Surrogate-model predictions

Crystal & Symmetry & System & Theory & Result \\
\hline
diamond cubic Si & Fd-3m & vacant silicon site next to interstitial nickel & ML-predicted HSE06 & energy gain upon v_Si(-2) + Ni_i(0) → v_Si–Ni_i(-2) 1.5 eV \\
wurtzite GaN & - & substitutional hafnium on the gallium sublattice paired with lanthanum in place of one gallium atom & surrogate HSE06 & binding energy when E_F lies at the conduction band's bottom 0.12 eV \\
rutile TiO2 & - & Si_Ti-Cl_i pair & surrogate HSE06 & binding energy with the Fermi level at the host's own trapped hole's level 0.36 eV \\
wurtzite ZnO & - & 1NN complex of N substituting for O with the Al_Zn substitutional defect & surrogate HSE06 & binding energy associated with Al_Zn(+1) + N_O(0) → Al_Zn–N_O(+1) 0.03 eV \\
α-quartz SiO2 & P3221 & interstitial Cr next to interstitial Na & ML-estimated HSE06 & energy released by the reaction Cr_i(0) + Na_i(+1) → Cr_i–Na_i(+1) 0.44 eV \\
cubic AlAs & - & lithium at an aluminum site next to an extra, interstitial carbon atom & surrogate HSE06 & pair binding energy (Li_Al(-1) + C_i(0) → Li_Al–C_i(-1)) 1.24 eV \\
zinc-blende BAs & - & Al on B's site next to Be on B's site & ML-HSE06 & pair binding energy at total charge 0 0.08 eV \\
monoclinic ZrO2 & P21/c & nearest-neighbour pair of the Zr_i defect and the Ga_Zr substitutional defect & ML-predicted HSE06 & complex binding energy, Ga_Zr(-1) + Zr_i(+3) → Ga_Zr–Zr_i(+2) 1.62 eV \\
theta-Al2O3 & - & Mo substituting for Al beside Hf replacing an Al atom & surrogate HSE06 & binding energy (positive if they attract) (Fermi level at the valence band's top) -1.5 eV \\
crystalline InGaZnO4, with Ga and Zn ordered in rows & - & Lu on the In sublattice with the Ti_Ga substitutional defect as its nearest neighbour & estimated HSE06 & complex binding energy, Lu_In(0) + Ti_Ga(+1) → Lu_In–Ti_Ga(+1) 0.1 eV \\
h-BN & P63/mmc & complex of Y on the B site and a Li atom at an interstitial site & ML-predicted HSE06 & binding energy for E_F pinned at the valence band's top 0.29 eV \\
4H-SiC & - & nearest-neighbor pair of platinum at a carbon site and germanium in place of one silicon atom & ML-predicted HSE06 & charge-conserving binding energy for Ge_Si(0) + Pt_C(+1) → Ge_Si–Pt_C(+1) 0.2 eV \\